Estimates, from a fitted model

Columns: ML-estimated refractive index; ML-estimated heat of formation [eV/atom]; ML-estimated bulk modulus B [GPa]
Nd0.98Bi0.02PO4: 1.8 -3.36 134
Ca3MgGe2O8: 1.7 -2.86 103
Li6TeS3O15: 1.6 -1.94 47.1
KSbS3: 2.3 -0.66 17.5
Fe2Mo3O10: 2.1 -1.88 80
CuH6Cl2O3 (space group P-1, triclinic): 1.6 -0.95 21.4
K2SnF6 (dipotassium hexafluorostannate): 1.4 -2.98 26.3
Cs2Ca2S2.25Se0.75O12 (space group P213, cubic): 1.6 -2.18 34.3
Y2CoSO6: 1.9 -2.67 102
V4Cu9Br2O18: 2.3 -1.47 80
Cu6YbSe5I: 3.1 -0.54 59
NiCS3: 2.7 -0.22 36.8
Mg3Bi2I3F9: 1.8 -2.50 33.5
CuH4Cl3N: 1.8 -0.64 20.5
Mn0.98Fe0.01Sn0.9409Zr0.0291Sc0.04B2O6: 1.8 -2.39 154
H2NaO3PS: 1.6 -1.65 24.2
KSi2BSeO5: 1.6 -2.60 43.6
MgGeAs2 (space group I-42d): 3.2 -0.34 63
CsZnF3: 1.5 -2.86 43.3
SrK2C2O6: 1.6 -2.23 40.9
AlGeO4Rb (space group Pna21, orthorhombic): 1.6 -2.61 46.7
NF4CdCl3: 1.6 -0.91 12.3
CdSb4Se6S: 4.3 -0.32 36.3
Gd6Mn2GeO13: 2.0 -3.26 144
Si2(SeO4)F2: 1.6 -2.53 28.0
EuFO: 1.9 -3.81 132
Ge0.97Si0.03O2: 1.8 -1.98 73
Sr3Te2O7: 1.9 -2.34 46.6
H7GeSeN3S4: 2.0 -0.16 12.8
TeSe2: 4.0 -0.03 19.2
Na2CuO2: 1.9 -1.35 64